Approximate values: calculated results with some random noise added.

Within approximate r²SCAN+rVV10 with HSE06 band edges, the valence offset (film less substrate) for trigonal BeF2(10-11) grown on cubic CdTe(110) comes to about -5.8 eV.
For the binding energy (positive if they attract) (between neutral defects) of the F–Al complex (F_N–Al_Ga) in gallium(III) nitride, approximate HSE06 yields about 0.1 eV.
Method: approximate dielectric-dependent hybrid + SOC; property: electron barrier from the first layer into the second; structure: the Sr0.5Pb0.5ZrO3/LaScO3 heterojunction on Sr0.5Pb0.5ZrO3(001) (remark: this method failed a lab check: barrier for electrons); value: 1.0 eV.
With the approximate r2SCAN functional, the vacancy formation energy for Rh-vacancy-assisted migration of Rh-site Mn in metallic rhodium works out to 1.7 eV.
Going by approximate HSE06, the segregation energy (from the interior of Si0.25Ge0.75) for Zn in place of Ge or Si at the interface of Ge on Si0.25Ge0.75(001) (1.59×10¹⁴ per cm²) (remark: the alloy is an ordered stand-in) should be about -0.1 eV.
Q: What is the approximate dielectric-dependent hybrid + SOC electron barrier from the first layer into the second for SrSn0.5Ge0.5O3/NaTaO3 on SrTiO3(001) (remark: this method failed a lab check: barrier for electrons)? A: about 0.59 eV.
In approximate r2SCAN, the segregation energy (from the interior of Si) associated with Na in an interfacial interstitial site of the Si0.5Ge0.5/Si(001) heterostructure (1.69×10¹⁴ cm⁻²) (remark: the alloy is an ordered stand-in) is -0.2 eV.
Entry for the H–Al complex (H_i–Al_Si) in sinoite (disilicon dinitride oxide): approximate HSE06 binding energy (positive if they attract) (between neutral defects) = 4.68 eV.
Note that the approximate r2SCAN binding energy (positive if they attract) (Li_Ga(-1) + v_O(+2) → Li_Ga–v_O(+1)) for the vacancy–Li complex (V_O–Li_Ga) in beta-gallia is about 1.8 eV.
Estimated transition level above valence band (+1/0) for the H–vacancy complex (H_i–V_Ga) in gallium(III) nitride (approximate HSE06): about 0.58 eV.
The predicted transition level above valence band (+1/0) for the Ni–P complex (Ni_i–P_Si) in elemental silicon, using approximate r2SCAN, is about 0.22 eV.
We consider the Ti–S complex (Ti_Ga–S_O) in beta-gallia, for which the approximate HSE06 metastable transition level below conduction band (+4/+3) is 3.83 eV.
Property: unrelaxed work of separation; system: the a-HfO2–crystalline Mg interface (remark: a learned potential made the glass); approximate r2SCAN value: about 1.39 J/m².
The approximate HSE06 + SOC prediction for the electron barrier from the first layer into the second of the Al0.25Ga0.75As0.3125Sb0.6875/GaSb heterojunction on GaSb(001) is 0.29 eV.
